Surrogate-model predictions

RuAl(110) [Pm$\bar{3}$m] on a CdSe(100) [F$\bar{4}$3m] substrate
functional: surrogate r2SCAN+rVV10
remark: this method failed a lab check: work of separation
work of separation: 1.8 J/m²

tetragonal K₂PtCl₄(100) deposited on orthorhombic Cs₂Se₃(110)
functional: surrogate r2SCAN+rVV10
work of separation: 0.4 J/m²

Hf$_3$Ge(110) [P4$_2$/n] on a Ru$_4$Si$_3$(001) [Pnma] substrate
functional: surrogate r2SCAN+rVV10
work of separation: 4.9 J/m²

LaCd(100) [Pm$\bar{3}$m] on a TiB(001) [Pnma] substrate
functional: surrogate r2SCAN+rVV10
work of separation: 2.7 J/m²

Ba$_2$Nb$_5$O$_9$(001) [P4/mmm] on a V$_8$N(100) [P4$_2$/mnm] substrate
functional: surrogate r2SCAN+rVV10
work of separation: 2.7 J/m²

AuSn(0001) [P6$_3$/mmc] on a Sr$_3$V$_2$O$_8$(0001) [R$\bar{3}$m] substrate
functional: surrogate r2SCAN+rVV10
remark: this method failed a lab check: work of separation
work of separation: 0.7 J/m²

Co(0001) [P6$_3$/mmc] on an InGaSb$_2$(100) [P$\bar{4}$m2] [zincblende (110)] substrate
functional: surrogate r2SCAN+rVV10
remark: this method failed a lab check: work of separation
work of separation: 1.9 J/m²

Fm-3m Pt(111) on Pm-3m LaMg(110)
functional: surrogate r2SCAN+rVV10
work of separation: 4.6 J/m²

SrSn(111) [Cmcm] on a WSi$_2$(101) [I4/mmm] substrate
functional: surrogate r2SCAN+rVV10
work of separation: 1.5 J/m²

ScB$_{12}$(100) [Fm$\bar{3}$m] on a Ta$_2$C(0001) [P$\bar{3}$m1] substrate
functional: surrogate r2SCAN+rVV10
work of separation: 4.9 J/m²

InTe(100) [Fm$\bar{3}$m] on a Co$_2$MnAl(110) [Fm$\bar{3}$m] substrate
functional: surrogate r2SCAN+rVV10
work of separation: 1.6 J/m²

I4/mmm Pt2Si(100) on Fd-3m Fe3O4(100)
functional: surrogate r2SCAN+rVV10
work of separation: 1.9 J/m²